Learned estimates of DFT results for real and hypothetical materials

With ML-r2SCAN+rVV10 with HSE06 band edges, we obtain for Zr₃Te(101) [I4̄] deposited on BN(110) [F4̄3m] (remark: this method failed a lab check) a Schottky barrier height for electrons of 2.86 eV.